Properties predicted by machine learning (not simulated directly)

ML-r2SCAN meta-GGA run on Ba₂La₃Ga₅Pt₄Au₃ [No. 11] finished: average interband contribution to Im(ε) in the 800–2500 nm range = 37.6
ML-r2SCAN meta-GGA run on InGeAl [No. 12] finished: small-sphere absorption in water over the 400–700 nm range = 6.80 μm²/μm³